Surrogate-model predictions

ML-predicted HSE06 predicts that the first-neighbour pair formed by the Mg_Al substitutional defect and a single Fe interstitial in theta-Al2O3 (remark: shallow levels aren't counted) has a transition level for 0/-1 relative to the VBM of 4.98 eV.
ML-predicted HSE06 gives the V_O-N_i pair in monoclinic HfO2 (P21/c) (remark: shallow levels aren't counted) a transition level above valence band (+4/+3) of 1.29 eV.
estimated HSE06 predicts that Sn substituting for Al with a single Y atom replacing Al as its nearest neighbour in wurtzite AlN (remark: shallow levels aren't counted) has a +1/-1 thermodynamic level (from VBM) of 4.37 eV.
surrogate HSE06 gives In substituting for Si and Be on the Si sublattice side by side in HfSiO4 (I41/amd) (remark: shallow levels aren't counted) a (+2/+1) level measured from the valence band maximum of 0.06 eV.
ML-predicted HSE06 predicts that a nearest-neighbor pair of tellurium substituting for oxygen and a Lu_Si substitution in α-quartz SiO2 (remark: shallow levels aren't counted) has a +3/+2 thermodynamic level (from VBM) of 1.09 eV.
ML-HSE06 gives a vacancy left by a missing Ga atom as a nearest neighbour of the Be_i defect in wurtzite GaN (remark: shallow levels aren't counted) a (+2/+1) level measured from the valence band maximum of 0.02 eV.
ML-HSE06 predicts that a F_i interstitial beside substitutional Ge on the C sublattice in beta-SiC (remark: shallow levels aren't counted) has a transition level above valence band (+2/+1) of 0.27 eV.
surrogate HSE06 gives the nearest-neighbour configuration of a single Sr atom replacing Zr and the W_Zr substitutional defect in monoclinic ZrO2 (P21/c) (remark: shallow levels aren't counted) a 0/-1 thermodynamic level (from VBM) of 3.4 eV.
estimated HSE06 predicts that a vanadium interstitial defect next to a lithium interstitial defect in hexagonal GeO2 (remark: shallow levels aren't counted) has a trap level Et − Ev (+/0) of 4.17 eV.
estimated HSE06 gives Ba on Ga's site next to interstitial H in beta-Ga2O3 (C2/m) (remark: shallow levels aren't counted) a (+1/0) level measured from the valence band maximum of 0.95 eV.